Estimates, from a fitted model

Columns: ML-estimated bulk modulus [GPa]; ML-estimated atomic volume [Å³/atom]; ML-estimated Debye temperature [kelvins]
cubic HfAs2O7 (hafnium pyroarsenate) (Pa-3, cubic), 80, 14.94, 395
Ni2Mo3C0.46N0.54, 340, 12.12, 499
ZrSe, 120, 19.92, 354
Mg0.92Ba0.08F2, 80, 11.54, 532
Cs2Mg0.12Mn2.88S4, 26, 26.8, 205
GdRh0.3Pd2.7Si0.35, 140, 16.82, 247
CaMnBr9, 11, 33.9, 117
Mg0.52Mn0.48Cr2O4, 200, 10.55, 595
TiGeO4, 220, 10.06, 675
Ge2N2Te, 57, 18.68, 309
DyYO3, 150, 14.35, 445
YbMnAsO, 78, 16.94, 259
DyEr, 43, 30.8, 179
CaYbSi4N7, 180, 11.22, 693
GeAu, 100, 18.70, 182
Co2O5Zn2, 190, 10.03, 448